These calculated values have been blurred a little, so none is exact.

For the interface of germanium grown on (110) silicon, the conduction band offset (Ge less Si) at the approximate HSE level of theory is 0.0 eV.
System: the interface between In$_{0.5}$Al$_{0.5}$As and the In$_{0.5}$Ga$_{0.5}$As(001) substrate; functional: approximate HSE; conduction band offset (In0.5Al0.5As less In0.5Ga0.5As): about 0.48 eV.
Turning to the GaP/Si(001) interface, the approximate HSE conduction band offset (GaP less Si) amounts to 0.33 eV.
Q: What is the approximate r²SCAN conduction band offset (Si less Si0.75Ge0.25) for the interface of Si on Si0.75Ge0.25(001) (remark: the alloy is an ordered stand-in)? A: 0.03 eV.
The table lists the approximate r²SCAN conduction band offset (Si0.75Ge0.25 less Si) for the Si$_{0.75}$Ge$_{0.25}$/Si(001) interface (remark: the alloy is an ordered stand-in) as about -0.03 eV.
Turning to the interface between In$_{0.5}$Al$_{0.5}$As and the InP(001) substrate, the approximate r²SCAN conduction band offset (In0.5Al0.5As less InP) amounts to 0.30 eV.
System: the GaAs/Ge(110) interface; functional: approximate r²SCAN; conduction band offset (GaAs less Ge): 0.07 eV.
For the interface between AlAs and the GaAs(001) substrate, the conduction band offset (AlAs less GaAs) at the approximate r²SCAN level of theory is 0.3 eV.
Within approximate HSE, the conduction band offset (Al0.5Ga0.5As less GaAs) for the interface between Al$_{0.5}$Ga$_{0.5}$As and the GaAs(001) substrate comes to about 0.19 eV.
If approximate HSE is used for the interface between In$_{0.25}$Ga$_{0.75}$N and the GaN(0001) substrate, the resulting conduction band offset (In0.25Ga0.75N less GaN) is about -0.52 eV.
Note that the approximate r²SCAN conduction band offset (GaP less Si) for the GaP/Si(001) interface is 0.33 eV.
This section concerns the interface between In$_{0.25}$Ga$_{0.75}$As and the GaAs(001) substrate, whose conduction band offset (In0.25Ga0.75As less GaAs) in approximate HSE is about -0.25 eV.
Method: approximate r²SCAN; property: conduction band offset (GaAs less Ge); structure: the interface of GaAs on Ge(001); value: about -0.2 eV.
[approximate r²SCAN] The conduction band offset (Si less Si0.75Ge0.25) for the interface of Si on Si0.75Ge0.25(001) (remark: the alloy is an ordered stand-in) is 0.0 eV.
Checked the approximate r²SCAN conduction band offset (Si0.5Ge0.5 less Ge) for the Si$_{0.5}$Ge$_{0.5}$/Ge(001) interface (remark: the alloy is an ordered stand-in) and got -0.09 eV.
With exchange and correlation described by approximate HSE, the conduction band offset (In0.5Al0.5As less In0.5Ga0.5As) for the interface between In$_{0.5}$Al$_{0.5}$As and the In$_{0.5}$Ga$_{0.5}$As(001) substrate is about 0.45 eV.
For reference, the approximate HSE conduction band offset (Si less Si0.75Ge0.25) for the interface of Si on Si0.75Ge0.25(001) (remark: the alloy is an ordered stand-in) is about 0.01 eV.
